Task: estimate the ML-r²SCAN+rVV10 result for amorphous Si58Ge17Sn25 (remark: a learned potential made the glass).
Answer: E 80 GPa

Q: What does ML-DFT-r2SCAN give for Fe<sub>69</sub>Nb<sub>20</sub>Si<sub>11</sub> metallic glass (remark: a learned potential made the glass; the modulus is about 15% above a fully relaxed glass's)?
A: The E is 149 GPa.

Task: estimate the ML-DFT-r2SCAN result for Ni<sub>77</sub>Mo<sub>19</sub>B<sub>4</sub> metallic glass (remark: a learned potential made the glass; the modulus is about 15% above a fully relaxed glass's).
Answer: E 141 GPa

Task: estimate the ML-r²SCAN+rVV10 result for amorphous Si61H33O6 at 1.844 g/cm³ (remark: a learned potential made the glass).
Answer: E 51.1 GPa

Task: estimate the ML-r²SCAN+rVV10 result for amorphous Si67Sr17B16 oxynitride with 75% N (remark: a learned potential made the glass).
Answer: E 139 GPa

Task: estimate the ML-r²SCAN+rVV10 result for amorphous C41H24In35 at 1.668 g/cm³ (remark: a learned potential made the glass).
Answer: E 56 GPa

Task: estimate the ML-r²SCAN+rVV10 result for amorphous S18Sb2Se80 (remark: a learned potential made the glass).
Answer: E 11.2 GPa

Q: What does ML-r²SCAN+rVV10 give for a-Si<sub>0.59</sub>La<sub>0.41</sub>O<sub>0.842</sub>N<sub>0.635</sub> (remark: a learned potential made the glass)?
A: The E is 102 GPa.

Task: estimate the ML-r²SCAN+rVV10 result for a-Si<sub>0.54</sub>Al<sub>0.34</sub>Y<sub>0.12</sub>O<sub>0.742</sub>N<sub>0.685</sub> (remark: a learned potential made the glass).
Answer: E 162 GPa

Task: estimate the ML-DFT-r2SCAN result for amorphous Fe81Al8C4Co7 (remark: a learned potential made the glass; the modulus is about 15% above a fully relaxed glass's).
Answer: E 147 GPa

Q: What does ML-r²SCAN+rVV10 give for a-Sc<sub>0.93</sub>Ta<sub>0.07</sub>O<sub>0.992</sub>N<sub>0.386</sub> (remark: a learned potential made the glass)?
A: The E is 146 GPa.

Q: What does ML-r²SCAN+rVV10 give for amorphous Si78Ta16Hf6 oxide (remark: a learned potential made the glass)?
A: The E is 66 GPa.

Task: estimate the ML-DFT-r2SCAN result for a-Fe<sub>43</sub>B<sub>45</sub>Co<sub>7</sub>Al<sub>5</sub> (remark: a learned potential made the glass; the modulus is about 15% above a fully relaxed glass's).
Answer: E 229 GPa

Task: estimate the ML-r²SCAN+rVV10 result for amorphous 48.4SiO<sub>2</sub>-29.5BaO-16.8SrO-5.3La<sub>2</sub>O<sub>3</sub> (mol%) (remark: a learned potential made the glass).
Answer: E 58 GPa

Q: What does ML-r²SCAN+rVV10 give for amorphous 49HfO<sub>2</sub>-27SiO<sub>2</sub>-17TiO<sub>2</sub>-7MgO (mol%) (remark: a learned potential made the glass)?
A: The E is 115 GPa.

Task: estimate the ML-r²SCAN+rVV10 result for amorphous Y53Mo38Bi9 oxide (remark: a learned potential made the glass).
Answer: E 77 GPa